Machine-learning estimates, not calculations

Compound	Symmetry	Case	Functional	Result
ordered Hf0.5Zr0.5O2	Pc	(Ti_Hf–Re_Zr) defect complex, alloy in an ordered configuration	ML-predicted HSE06 hybrid DFT	Eb (> 0 is attractive) for Re_Zr^{2-} + Ti_Hf^{2-} ⇌ (Re_Zr-Ti_Hf)^{4-} -0.26 eV
wurtzite aluminum nitride	-	(Y_Al–In_Al) defect complex	estimated HSE06 hybrid DFT	Eb (> 0 is attractive) for In_Al^{0} + Y_Al^{0} ⇌ (In_Al-Y_Al)^{0} -0.09 eV
monoclinic hafnia	P2_1/c	(Li_i–V_O) defect complex	ML-estimated HSE06 hybrid DFT	Eb (> 0 is attractive) for V_O^{0} + Li_i^{+} ⇌ (V_O-Li_i)^{+} 0.69 eV
zinc-blende GaAs	F-43m	C on Ga's site next to P on As's site	estimated HSE06 hybrid DFT	Eb (> 0 is attractive) for C_Ga^{-} + P_As^{0} ⇌ (C_Ga-P_As)^{-} 0.45 eV
zinc-blende gallium antimonide	-	(Mo_Ga–F_Sb) defect complex	estimated HSE06 hybrid DFT	Eb (> 0 is attractive) for F_Sb^{0} + Mo_Ga^{+} ⇌ (F_Sb-Mo_Ga)^{+} 0.81 eV
hafnium silicate	I4_1/amd	(La_Hf–In_Hf) defect complex	estimated HSE06 hybrid DFT	Eb (> 0 is attractive) for Fermi energy at the valence band edge 0.05 eV
diamond cubic silicon	Fd-3m	(Fe_i–Bi_Si) defect complex	ML-estimated HSE06 hybrid DFT	Eb (> 0 is attractive) for Bi_Si^{0} + Fe_i^{0} ⇌ (Bi_Si-Fe_i)^{0} 0.09 eV
diamond-cubic germanium	Fd-3m	(O_i–Mn_i) defect complex	ML-predicted HSE06 hybrid DFT	Eb (> 0 is attractive) for Mn_i^{2+} + O_i^{0} ⇌ (Mn_i-O_i)^{2+} 0.54 eV
cuprite copper(I) oxide	-	(V_O–P_O) defect complex	estimated HSE06 hybrid DFT	Eb (> 0 is attractive) for P_O^{+} + V_O^{0} ⇌ (P_O-V_O)^{+} 0.41 eV
InGaZnO4	P2/m	Al on In's site next to a vacancy of O, an ordered alloy	surrogate HSE06 hybrid DFT	Eb (> 0 is attractive) for neutral pair from neutral constituents -0.18 eV
α-aluminum oxide	R-3c	(V_Al–Fe_Al) defect complex	ML-predicted HSE06 hybrid DFT	Eb (> 0 is attractive) for neutral pair from neutral constituents 1.02 eV
rutile TiO2	P42/mnm	Se on O's site next to interstitial Cu	ML-estimated HSE06 hybrid DFT	Eb (> 0 is attractive) for neutral pair from neutral constituents 0.24 eV